Machine-learning estimates, not calculations

## diamond cubic Si (Fd-3m), interstitial C next to interstitial Si
surrogate HSE06 results
binding energy Eb (neutral pair from neutral constituents, isolated defects minus complex): 3.27 eV